SiAlSn (space group F-43m)
functional: ML-r2SCAN meta-GGA
solar absorptivity of the opaque material: 46.1 %

SnPdAgZn (space group F-43m)
functional: ML-r2SCAN meta-GGA
solar absorptivity of the opaque material: 32.7 %

Ga4AuO2S (space group P-6m2)
functional: ML-r2SCAN meta-GGA
solar absorptivity of the opaque material: 48.4 %

Ca3ScAl8 (space group P3m1)
functional: ML-r2SCAN meta-GGA
solar absorptivity of the opaque material: 35.4 %

AgYCuIr (space group Amm2)
functional: ML-r2SCAN meta-GGA
solar absorptivity of the opaque material: 40.1 %

AuVGeC (space group P-6m2)
functional: ML-r2SCAN meta-GGA
solar absorptivity of the opaque material: 41.6 %

Th2Fe (space group I4/mcm)
functional: ML-r2SCAN meta-GGA
solar absorptivity of the opaque material: 27.6 %

Nb7Cr7Mo (space group I422)
functional: ML-r2SCAN meta-GGA
solar absorptivity of the opaque material: 36.7 %

La9Al32Cr6Cu9 (space group R-3m)
functional: ML-r2SCAN meta-GGA
solar absorptivity of the opaque material: 39.9 %

In4Ga4Pd2Pt3 (space group Cm)
functional: ML-r2SCAN meta-GGA
solar absorptivity of the opaque material: 32.7 %

Y2AgIn3 (space group P4mm)
functional: ML-r2SCAN meta-GGA
solar absorptivity of the opaque material: 41.6 %

Mg5ZnAg4 (space group P4/mmm)
functional: ML-r2SCAN meta-GGA
solar absorptivity of the opaque material: 17.3 %

Ca2La2Cu6RhAu (space group Pmm2)
functional: ML-r2SCAN meta-GGA
solar absorptivity of the opaque material: 39.2 %

Mo3IrPtB3 (space group R3m)
functional: ML-r2SCAN meta-GGA
solar absorptivity of the opaque material: 35.7 %

ZrCu5P (space group P4/mmm)
functional: ML-r2SCAN meta-GGA
solar absorptivity of the opaque material: 45.4 %

Sr3Y2Mg5Pt8 (space group Pmmm)
functional: ML-r2SCAN meta-GGA
solar absorptivity of the opaque material: 36.6 %